ML estimates for possibly hypothetical materials (not simulated directly):

Calculations on Pd₃ZnAl₆Zr(106) (#123) with ML-r²SCAN yield an E_surf of 1.4 J m⁻².

With ML-r²SCAN, we obtain for InIrLa₂(131) (#63) an E_surf of 0.8 J m⁻².

Calculations on Sn₂PtSrSi₂O₁₀(101) (#114) with ML-r²SCAN yield an E_surf of 1.1 J m⁻².

With ML-r2SCAN+rVV10, we obtain for the (112) surface of Ca3Mg3Al8 (Immm) an E_surf of 1.0 J m⁻².